Sm3Si2O8Br (space group P-1) by ML-HSE06 (remark: 4f levels left out) → estimated electronic band gap 5.94 eV
TbNiGe (space group I4_1md, No. 109) by ML-HSE06 (remark: 4f levels left out) → estimated electronic band gap 0.00 eV